Approximate values from a learned model for known or invented materials (not simulated directly).

crystal	symmetry	theory	plasma energy ħω_p [eV]
MnGaAgPd$_{9}$	Cm	ML-r²SCAN	3.82